| formula | symmetry | case | method | result |
|---|---|---|---|---|
| Rb5VS4F2 | #38 | - | ML-r2SCAN+rVV10 | estimated bandgap 1.62 eV |
| BaSr3Ni4Se4O4 | P63mc | at 300 K | ML-DFT-r2SCAN | lattice thermal conductivity κ_pure of isotopically pure material 1.89 W/mK |
| Be2Al2RuNO5 | #2 | (012) face | ML-DFT-r2SCAN | ionization potential 4.50 eV |
| La2OSe2 | #14 | at 300 K | ML-DFT-r2SCAN | lattice thermal conductivity κ_pure of isotopically pure material 2.38 W/mK |